formula, space group, functional, result
AgCaCl3, #161, "ML-r²SCAN+rVV10, without spin-orbit coupling, averaged at 300 K, over all directions", mean hole mass 4.7 mₑ
DyAl32Ga7P40, P321, ML-r2SCAN, hole mass 0.95 m_e